Compound; Symmetry; System; Functional; Surface energy [J m-2]
Bi2O2(SO4); Pnma; (010) surface; ML-r2SCAN+rVV10; 0.62